Estimates, from a fitted model

Columns: ML-estimated band-gap energy [eV]; ML-estimated incompressibility [GPa]; ML-estimated formation enthalpy [eV/atom]; ML-estimated volume per atom [Å³ per atom]; ML-estimated characteristic Debye temperature [kelvin]
Cu1.74Bi0.26O | 1.85, 80, -0.59, 14.15, 190
YbSe₀.₂O₀.₈ | 0.56, 110, -3.02, 16.61, 311
Cs₂Ga₆Sn₃Te₁₄ | 1.11, 19, -0.52, 34.9, 155
NaBi₃Se₅ | 0.41, 41, -0.49, 27.8, 171
monoclinic Sm₁.₁Bi₀.₉S₃ (C2/m, no. 12) | 1.13, 61, -1.39, 23.7, 235
Tb₆CrO₁₂ | 2.04, 150, -3.49, 13.79, 397
GdTlS₂ | 2.19, 47, -1.66, 26.2, 204
Sr₂La₂MgTe₂O₁₂ | 4.16, 120, -2.72, 13.42, 435
CuLa2SiO6 | 2.36, 130, -3.11, 12.32, 418
Bi0.37Sb1.63Se3 | 0.96, 35, -0.26, 27.2, 176
CsHo0.99Y0.01S2 | 3.72, 47, -2.14, 28.6, 245
VZn₂BiS₆ | 1.43, 36, -0.74, 21.8, 236
LuSCl | 4.04, 32, -2.43, 25.5, 208
antimony oxybromide | 2.99, 25, -1.13, 22.5, 173
Cd0.971In0.029O | 2.60, 150, -1.34, 13.06, 337
Sb2Te2.51Se0.49 | 0.32, 39, -0.15, 31.1, 171
Na₃PSe₃ | 2.68, 22, -0.94, 25.0, 203
Cs3VO4 | 4.05, 31, -2.33, 23.3, 185
Ga₃GeAg₃Se₈ | 1.87, 42, -0.49, 24.3, 200
Li₀.₀₈Cu₁.₉₂SnS₃ | 1.07, 67, -0.45, 20.2, 284
Zn₀.₂₃Mn₀.₇₇Ga₂Se₄ | 2.49, 44, -0.79, 24.6, 237
FeCoO₂ | 2.52, 160, -1.40, 10.51, 460
Ba₂AsBr | 1.67, 27, -1.83, 38.3, 182
tetragonal Cd₃As₁.₄P₀.₆ (P4₂/nmc, no. 137) | 0.18, 58, -0.17, 24.7, 194
RbSc(SO₃)₂ | 5.47, 32, -2.22, 15.76, 325
SmBaAsO | 1.35, 64, -2.42, 24.9, 251
La2.25Zn0.75Te4 | 0.97, 49, -1.57, 31.3, 199
Ba3P2(SeO4)4 | 5.00, 43, -2.15, 15.55, 285
VHgO₃ | 2.23, 80, -1.77, 13.81, 273
Cs₂AgBi₀.₂Sb₀.₈Br₆ | 2.14, 23, -1.23, 35.8, 139
CsTmSi0.2Ge0.8S4 | 3.21, 28, -1.51, 26.8, 209
orthorhombic MgZnSnTe₄ (Fdd2, no. 43) | 1.08, 29, -0.53, 32.5, 184